{"formula": "cubic ordered InSb0.875P0.125", "sg": "No. 216", "xc": "ML-r2SCAN+rVV10", "bulk modulus B [GPa]": 47.3}
{"formula": "triclinic SrLiCaNb3O10", "sg": "No. 1", "xc": "ML-HSE06, on the structure from r2SCAN+U", "electronic part of the relative permittivity (ε_el)": 4.45}
{"formula": "monoclinic CaHgZn2Te4", "sg": "No. 14", "xc": "ML-DFT (r2SCAN)", "r2SCAN-calculated ε_inf": 7.69}
{"formula": "monolayer PtS2 contacted by AuIn2 (111)", "xc": "ML-r2SCAN+rVV10", "unrelaxed separation energy per unit area [J/m2]": 0.61}
{"formula": "monoclinic Ti3Ga3Sn6Pt5", "sg": "No. 3", "case": "neutral tin vacancy, in the tin-rich limit", "xc": "ML-DFT (r2SCAN)", "defect formation enthalpy ΔH_f [eV]": 1.82}
{"formula": "Al0.8125Ga0.1875As/In0.3125Al0.6875As on GaAs(001)", "xc": "ML-HSE06 with spin–orbit coupling", "remark": "this method failed a lab check", "valence band discontinuity ΔE_v (positive if higher in Al0.8125Ga0.1875As) [eV]": -0.21}
{"formula": "InGaAs (In content 6.25%)/AlAsP (P content 93.75%) heterojunction grown on AlAs0.9375P0.0625(001)", "xc": "ML-HSE06 with spin–orbit coupling", "remark": "this method failed a lab check", "valence band discontinuity ΔE_v (positive if higher in In0.0625Ga0.9375As) [eV]": 0.91}
{"formula": "tetragonal SrY7In10Sn15Pd7", "sg": "No. 107", "xc": "ML-DFT (r2SCAN)", "bulk modulus B [GPa]": 71}
{"formula": "cubic TmPtSb", "sg": "No. 216", "xc": "ML-DFT (r2SCAN)", "directionally averaged lattice thermal conductivity κ_l at room temperature for a monoisotopic composition (Peierls–Boltzmann equation, r2SCAN) [W/(m·K)]": 7.1}
{"formula": "monoclinic Y3Sc4Zn6Ga8Ag4", "sg": "No. 8", "xc": "ML-DFT (r2SCAN)", "predicted band gap [eV]": 0.00}
{"formula": "SmRhS3", "sg": "Pnma", "case": "Sc on Rh's site", "xc": "ML-hybrid DFT (HSE06)", "remark": "further charges may be stable; 4f levels left out", "trap level E_t − E_v (0/1-) [eV]": 1.60}
{"formula": "orthorhombic K7Fe2Sb3W6O29", "sg": "No. 56", "xc": "ML-DFT (r2SCAN)", "low-frequency dielectric constant": 12.4}
{"formula": "P63mc ZnO(11-20) on Pnnm CaCl2(100)", "xc": "ML-r2SCAN+rVV10", "remark": "this method failed a lab check", "ideal work of separation [J/m2]": 0.86}
{"formula": "monoclinic Ag2CdSiSeS3", "sg": "No. 8", "xc": "ML-DFT (r2SCAN)", "low-frequency dielectric constant": 9.4}
{"formula": "orthorhombic Ag4Ni3Rh (001)", "sg": "No. 25", "xc": "ML-RPBE", "H adsorption energy (RPBE) [eV]": 0.06}
{"formula": "GaGeTe glass (atomic ratio Ga:Ge:Te = 13:26:61)", "xc": "ML-DFT (r2SCAN)", "remark": "a learned potential made the glass", "static relative permittivity": 23.0}
{"formula": "Mo3Ge–AlGaN2 (000-1) interface", "xc": "ML-r2SCAN with HSE06 band edges", "remark": "this method failed a lab check", "n-type Schottky barrier [eV]": 1.87}
{"formula": "P3_121 S (10-10) covered by Pm-3m YPt3 (111)", "xc": "ML-r2SCAN+rVV10 with HSE06 band edges", "remark": "this method failed a lab check", "n-type Schottky barrier [eV]": 1.25}
{"formula": "AlGaN (Al content 62.5%)/InGaN (In content 12.5%) heterojunction grown on Mg0.25Zn0.75O(0001)", "xc": "ML-HSE06 with spin–orbit coupling", "remark": "this method failed a lab check", "conduction band discontinuity ΔE_c (positive if higher in In0.125Ga0.875N) [eV]": -1.02}
{"formula": "Sr6As5Se", "sg": "C2/m", "xc": "ML-r2SCAN+rVV10", "predicted band gap [eV]": 0.08}
{"formula": "tetragonal Fe3Ru", "sg": "No. 123", "xc": "ML-DFT (PBEsol)", "intrinsic resistivity at 300 K [μΩ-cm]": 14.5}
{"formula": "GeAsSe glass (atomic ratio Ge:As:Se = 23:14:63)", "xc": "ML-r2SCAN+D3", "remark": "a learned potential made the glass", "form. energy [eV per atom]": -0.13}
{"formula": "orthorhombic Y4AgGa3", "sg": "No. 38", "xc": "ML-DFT (r2SCAN)", "ΔH_f [eV per atom]": -0.62}
{"formula": "Sr32.6Y14O53.5 glass", "xc": "ML-r2SCAN+rVV10", "remark": "a learned potential made the glass", "Young modulus [GPa]": 62}